Surrogate-model predictions

P63/mmc Zn(0001) on P42/nmc ZrO2(100) by surrogate r²SCAN+rVV10 (remark: this method failed a lab check: work of separation) → work of separation 0.84 J/m^2
RhSi(100)/cubic GaN(100) interface by surrogate r²SCAN+rVV10 (remark: this method failed a lab check: work of separation) → work of separation 4.02 J/m^2
Ni3Sn4(100)/ZrC(100) interface by surrogate r²SCAN+rVV10 → work of separation 2.59 J/m^2
I4/mmm Ca4Bi2O(001) on Fd-3m Ca2Ta2O7(100) by surrogate r²SCAN+rVV10 → work of separation 0.98 J/m^2
Ir(111)/SrHg(100) interface by surrogate r²SCAN+rVV10 → work of separation 2.96 J/m^2
TbTe(100)/Ir(111) interface by surrogate r²SCAN+rVV10 → work of separation 2.77 J/m^2
WB2(0001)/BaSi2O5(100) interface by surrogate r²SCAN+rVV10 (remark: this method failed a lab check: work of separation) → work of separation 0.32 J/m^2
Pt(111) on ZrC(001) (rock salt structure) by surrogate r²SCAN+rVV10 (remark: this method has passed no lab check, and failed one on pairs that react) → work of separation 3.39 J/m^2